* monoclinic lead magnesium chromium fluoride PbMgCrF7 (P21/c, monoclinic): ML-r2SCAN+U and HSE06 integrated molar absorption coefficient of the strongest IR band 516 km/mol
* hexagonal actinium bromide AcBr2 (P63/mmc, hexagonal): ML-r2SCAN+rVV10 and HSE06 integrated molar absorption coefficient of the strongest IR band 121 km/mol
* monoclinic PbMg(SO4)2 (C2/m, monoclinic): ML-DFT-r2SCAN integrated molar absorption coefficient of the strongest IR band 2282 km/mol
* Rb3La2Zn5P3Cl4O15 (P21): ML-DFT-r2SCAN integrated molar absorption coefficient of the strongest IR band 1926 km/mol
* orthorhombic silver bismuth palladium sulfide AgBiPdS3 (P212121, orthorhombic): ML-DFT-r2SCAN integrated molar absorption coefficient of the strongest IR band 240 km/mol
* rhombohedral calcium yttrium tin oxide CaY2SnO6 (R3, rhombohedral): ML-DFT-r2SCAN integrated molar absorption coefficient of the strongest IR band 2254 km/mol
* monoclinic Rb2AuAsSe4 (P21/m, monoclinic): ML-r2SCAN+rVV10 and r2SCAN integrated molar absorption coefficient of the strongest IR band 158 km/mol
* monoclinic strontium scandium oxide Sr2Sc2O5 (C2/m, monoclinic): ML-r2SCAN+rVV10 and r2SCAN integrated molar absorption coefficient of the strongest IR band 1685 km/mol